- TiB2/CdS(000-1) interface: ML-r2SCAN meta-GGA γ_int 0.92 J m⁻²
- ScRh3/diamond(110) interface: ML-r2SCAN meta-GGA γ_int 3.74 J m⁻²